CrAl6 in I4mm / ML-r2SCAN / estimated bandgap 0.00 eV
Ba2MoO5 in C2/m, (10-1) surface, from the bulk band edges / ML-HSE06 / ionization potential (IP) 6.07 eV
Re2CoIr in Cmcm / ML-r2SCAN / estimated bandgap 0.00 eV
AlN(0001)–LaGa2 interface / ML-r2SCAN with HSE06 band edges (remark: this method failed a lab check) / n-SBH 2.28 eV
1L-GaS in contact with VN(100) / ML-r2SCAN+rVV10 / work of adhesion W_adh for rigid separation 0.49 J/m^2
La21.2B12Y6.8O60 glass / ML-r2SCAN (remark: a learned potential made the glass) / static dielectric constant ε0 18.9
Mo(110) on NaF(001) (rock salt structure) / ML-r2SCAN+rVV10 with HSE06 band edges / n-SBH 3.29 eV
HfNiPdSn in F-43m / ML-r2SCAN / plasma energy ħω_p 4.03 eV
GaAs0.1875P0.25Sb0.5625/Si0.59375Ge0.40625 heterostructure on a (001) GaAs substrate / ML-HSE06+SOC (remark: this method failed a lab check) / conduction band step from GaAs0.1875P0.25Sb0.5625 to Si0.59375Ge0.40625 -0.49 eV
ordered In0.25Ga0.75Se in R3m / ML-r2SCAN / ε∞ (r2SCAN) 7.04
ordered Hg0.25Mg0.75S in I-42m, (103) facet / ML-r2SCAN+rVV10 / surface energy σ 0.79 J/m^2
Hf3Pt on amorphous ZrO2 / ML-r2SCAN (remark: a learned potential made the glass) / work of adhesion Wad for rigid separation 4.26 J/m^2